Values estimated by a neural network for possibly hypothetical materials (not first-principles results):

formula  symmetry  functional  bulk modulus B [GPa]
EuAl3Zn4Ir2Pt5  Cm  ML-DFT-r2SCAN  160
Ir8PdPt  R3m  ML-DFT-r2SCAN  341
Zr2PtAu  P21/m  ML-DFT-r2SCAN  154
Sc6Pd5Si  Cmmm  ML-DFT-r2SCAN  116
Mn3Zn4FePd3Pt9  Cm  ML-DFT-r2SCAN  192
Ca3Au4In7  C2/m  ML-DFT-r2SCAN  65
Na2NbCrWO9  Pnma  ML-DFT-r2SCAN  87
ScNiCuGa  F-43m  ML-DFT-r2SCAN  132
Mo3N2H  R-3m  ML-DFT-PBEsol  343
Sc3CoIr2  P4/mmm  ML-DFT-r2SCAN  149
Ga7B3  Im-3  ML-DFT-r2SCAN  84
Pt4CdTlB2  I-42m  ML-DFT-r2SCAN  150
Sm8IrGa3  P63mc  ML-DFT-r2SCAN  57
Sc2In7Co3Si2  P63/mmc  ML-DFT-r2SCAN  94
Sc3GaC  Cmcm  ML-DFT-r2SCAN  94
Sc3FeP3Ru2  Pmna  ML-DFT-r2SCAN  165